# Values estimated by a neural network (not simulated directly)

crystal, theory, Gibbs energy of GB segregation [eV]
Ca in Ni at 400 K, ML-DFT-r2SCAN, -1.65
copper containing dissolved rhenium at 700 kelvin, ML-DFT-r2SCAN, -0.26
rhodium containing dissolved cobalt at 600 kelvin, ML-DFT-r2SCAN, -0.18
silver containing dissolved mercury at 900 kelvin, ML-DFT-r2SCAN, -0.12
copper containing dissolved scandium at 500 kelvin, ML-DFT-r2SCAN, -0.84
Sn in Mo at 850 K, ML-DFT-r2SCAN, -0.89
tantalum containing dissolved osmium at 550 kelvin, ML-DFT-r2SCAN, -0.38
Nb in hcp Co at 600 K, ML-DFT-r2SCAN, -0.49
molybdenum containing dissolved iron at 500 kelvin, ML-DFT-r2SCAN, -0.65
palladium containing dissolved mercury at 600 kelvin, ML-DFT-r2SCAN, -0.23
cobalt containing dissolved rhodium at 800 kelvin, ML-DFT-r2SCAN, -0.22
rhodium containing dissolved hafnium at 850 kelvin, ML-DFT-r2SCAN, -0.33
molybdenum containing dissolved antimony at 550 kelvin, ML-DFT-r2SCAN, -1.15
platinum containing dissolved zirconium at 550 kelvin, ML-DFT-r2SCAN, -0.20
nickel containing dissolved bismuth at 750 kelvin, ML-DFT-r2SCAN, -1.14
nickel containing dissolved scandium at 900 kelvin, ML-DFT-r2SCAN, -0.90